Estimates, from a fitted model

The ML-estimated refractive index of ordered Na₁.₅Li₁.₅GaF₆ is on the order of 1.4.